According to ML-r2SCAN+rVV10, a-In0.43Zn0.41Sn0.16O1.38 (remark: a learned potential made the glass) has a density (d) of 6.44 g cm⁻³. At the ML-r2SCAN+rVV10 level, In₂O₃-BaO-ZrO₂ glass (molar ratio 31.6:52.6:15.8) (remark: a learned potential made the glass) shows a density (d) of 5.93 g cm⁻³. At the ML-r2SCAN meta-GGA level, Co70Ge14Hf16 metallic glass (remark: a learned potential made the glass) shows a density (d) of 10.36 g cm⁻³. At the ML-r2SCAN+rVV10 level, amorphous S63Hf37 oxide (remark: a learned potential made the glass) shows a density (d) of 4.60 g cm⁻³.